Properties predicted by machine learning for known or invented materials (not simulated directly).

We ran ML-r²SCAN on Cs2CaV2O6Cl2 in Cm and found that its average ħω_LO is 34 meV.
When ZnCuRu2 in Cmcm is calculated with ML-r²SCAN, the transverse elastic wave velocity v_t is 2.7 km/s.
When C12H11ClO4Te in P-1 is calculated with ML-r2SCAN+rVV10, the m_h* (DOS) is 7 m_0.
When Ta3Pt4In in R-3m is calculated with ML-r²SCAN, the longitudinal speed of sound is 4.1 km/s.
We ran ML-r2SCAN+rVV10 shifted to the HSE06 gap on C13Au9BF3N in P-1 and found that its maximum theoretical PV efficiency for a 0.5-micrometer-thick absorber (direct absorption only) is 19 %.
When Cs2MnSnTe4 in Pm is calculated with ML-r2SCAN and r2SCAN+rVV10, the lattice contribution to the permittivity ε_latt is 3.1.
We ran ML-r2SCAN+rVV10 on NaZnSb in F-43m (at 300 K) and found that its volumetric specific heat at constant volume is 1.7 MJ/(m³ K).
When C4H8Li2O8 in P-1 is calculated with ML-HSE, the estimated minimum direct band gap is 6.5 eV.
We ran ML-r²SCAN on LaScPdCu in F-43m and found that its reflection dip wavelength λ_dip is 514 nm.
We ran ML-r²SCAN on TiNi15Cu4 in P4/mmm and found that its magnetisation μ_0M is 0.38 T.
When Cs2AgIrCl6 in P-3m1 is calculated with ML-r2SCAN+rVV10, the energy separation to the next valence band of the same spin is 0.00 eV.
We ran ML-r2SCAN+U on Mn4OF6 in C2/c and found that its second-order elastic constant C11 is 147 GPa.
When Cu6Si2Pt7O in Cmme is calculated with ML-r²SCAN, the magnetic energy difference ΔE = E_other − E_FM (lowest-energy other order) is -1 meV per magnetic atom.
We ran ML-r²SCAN on ZnCo2 in Fd-3m and found that its real permittivity ε′ at 633 nm is -10.
We ran ML-HSE on RaHo2NiO5 in Immm and found that its RI is 2.0.
When Fr2LiGaF6 in R-3m is calculated with ML-r²SCAN, the electron polaron binding energy is 157 meV.
When hexagonal TaB2(10-12) grown on monoclinic SrBi2O4(100) is calculated with ML-r2SCAN+rVV10, the interface dipole is 1.9 eV.
We ran ML-r2SCAN+U on FeAlRuO6 in P-31c and found that its maximum plasma frequency is 1.5 eV.
We ran ML-r2SCAN+rVV10 on BaGd2Te4 in C2/m and found that its magnetic energy difference ΔE = E_other − E_FM (lowest-energy other order) is -5 meV per magnetic atom.
We ran ML-r²SCAN on TaCo2Ru in P4/mmm and found that its estimated fundamental gap including spin–orbit effects is 0.0 eV.
We ran ML-r²SCAN on ordered NaIn0.5Al0.5Sn2 in C2 (at a temperature of 300 K) and found that its percentage contribution of four-phonon processes to the scattering of heat-carrying phonons is 13.
We ran ML-r2SCAN+U on CaNiTi2O6 in C2/c (at a temperature of 300 K) and found that its frequency ω at which the normalized cumulative κ_L reaches 50% is 69 cm⁻¹.
We ran ML-r2SCAN+rVV10 on HgSnSbP in I212121 and found that its second-order elastic constant C44 is 31 GPa.
We ran ML-r²SCAN on NpO2(ClO3) in Pna21 and found that its second-order elastic constant C11 is 51 GPa.
We ran ML-r2SCAN+rVV10 on Al2As2HBr in R3m and found that its density ρ is 3.5 g/cm³.
When Ba3Mn2V4O14F2 in C2/m is calculated with ML-r2SCAN+U, the m_h* (DOS) is 11 m_0.
When Sc4NiN2 in Cmcm is calculated with ML-r²SCAN, the ε″ (interband, 5 eV) is 7.1.
We ran ML-r2SCAN+rVV10 on Cu2MgSnTeSe3 in Cm (at a temperature of 300 K) and found that its heat-capacity-weighted anharmonic linewidth (% of frequency) is 2.4.
When BaSe2F10 in C2/c is calculated with ML-r2SCAN + spin-orbit coupling, the conduction-band spin-splitting constant α is 0.000 eV Å.
We ran ML-r²SCAN on K2Zn(SeO3)2 in R-3m (at a temperature of 300 K) and found that its lattice contribution to the thermal conductivity with 100 nm grains is 1.5 W m-1 K-1.
We ran ML-r²SCAN on Nb5N2Sb in P-4m2 and found that its spectral reflectance R(λ) at 650 nm is 58 %.
We ran ML-r2SCAN+rVV10 on a-Zr38Si36H26 (mass density 1.773 g cm⁻³) (remark: a learned potential made the glass) and found that its avg. bond length is 2.40 angstrom.